Values estimated by a neural network:

orthorhombic Be40HgZn7N32 (Imm2), (211) surface plane; ML-r2SCAN; surface energy: 1.59 J/m2